A fitted model's guesses for materials that may not exist (not first-principles results):

Q: What does ML-r2SCAN meta-GGA give for a pair of Sn_Bi and Bi_Sn antisite defects in Y4SnCBi (space group Cmcm, orthorhombic) (charge: 0)?
A: The antisite pair formation energy (nearby sites) is 0.15 eV.

Task: estimate the ML-r²SCAN+rVV10 result for a pair of Pb_Ge and Ge_Pb antisite defects in PbGeS3 (space group Pnma, orthorhombic) (charge: 0).
Answer: antisite pair formation energy (nearby sites) 2.23 eV